# Estimates from a network trained on simulations for materials that may not exist (not calculations)

Compound, Space group, System, Functional, Remark, Formation energy with Fermi level at valence band top (charge -1) [eV]
AgBiP2S6, P-1, "I_{S}, at the chemical potential limit most favorable to the defect", ML-r2SCAN+rVV10 with HSE06 band edges, further charges may be stable, 3.6
GeSi2O6, "C2/c, monoclinic", "substitutional dysprosium impurity at the germanium site, Δμ at the growth limit of lowest defect ΔHf", ML-r2SCAN with HSE06 band edges, further charges may be stable, 5.7
Be6SiO8, P-42m, "Hg_{Be}, at the chemical potential limit most favorable to the defect", ML-r2SCAN with HSE06 band edges, further charges may be stable, 9.9
RbPO3, P-1, "H_{i}, at the chemical potential limit most favorable to the defect", ML-r2SCAN with HSE06 band edges, further charges may be stable, 6.2